Q: What does ML-HSE06 with spin–orbit coupling give for In0.5Ga0.5As0.9375Sb0.0625/In0.5Al0.5As, (001) orientation, at the in-plane lattice constant of GaSb (remark: this method failed a lab check)?
A: The CBO (second layer relative to the first layer) is 0.55 eV.

Q: What does ML-HSE06 with spin–orbit coupling give for Al0.3125Ga0.6875As/In0.375Al0.5Ga0.125As0.9375P0.0625 on GaAs(001) (remark: this method failed a lab check)?
A: The CBO (second layer relative to the first layer) is -0.09 eV.

Q: What does ML-HSE06 with spin–orbit coupling give for In0.25Ga0.75As0.75Sb0.25/Zn0.3125Cd0.6875Se, (001) orientation, at the in-plane lattice constant of InP (remark: this method failed a lab check)?
A: The CBO (second layer relative to the first layer) is -0.05 eV.

Q: What does ML-HSE06 with spin–orbit coupling give for AlAs0.0625Sb0.9375/In0.8125Ga0.1875As on GaSb(001) (remark: this method failed a lab check)?
A: The CBO (second layer relative to the first layer) is -1.39 eV.

Q: What does ML-HSE06 with spin–orbit coupling give for In0.3125Ga0.6875As0.0625Sb0.9375/ZnSe, (001) orientation, at the in-plane lattice constant of AlAs (remark: this method failed a lab check)?
A: The CBO (second layer relative to the first layer) is 0.16 eV.

Q: What does ML-HSE06 with spin–orbit coupling give for Cd0.9375Mg0.0625S/Al0.5Ga0.5As0.6875Sb0.3125, (001) orientation, at the in-plane lattice constant of InP (remark: this method failed a lab check)?
A: The CBO (second layer relative to the first layer) is 0.82 eV.

Task: estimate the ML-HSE06 with spin–orbit coupling result for Mg0.125Cd0.1875Zn0.6875O/Cd0.1875Zn0.8125O, (10−10) orientation, at the in-plane lattice constant of GaN (remark: this method failed a lab check).
Answer: CBO (second layer relative to the first layer) -0.16 eV

Q: What does ML-HSE06 with spin–orbit coupling give for In0.25Ga0.75As/In0.5Ga0.5As0.8125P0.1875 on Al0.0625Ga0.9375As0.4375P0.5625(001) (remark: this method failed a lab check)?
A: The CBO (second layer relative to the first layer) is -0.04 eV.